Task: estimate the ML-HSE06 + spin-orbit coupling result for the Ge₀.₉₆₈₇₅Si₀.₀₃₁₂₅/Ge₀.₂₅Si₀.₇₅ interface, coherently strained to (001)-oriented Si (remark: this method failed a lab check).
Answer: hole barrier from the first layer into the second 0.76 eV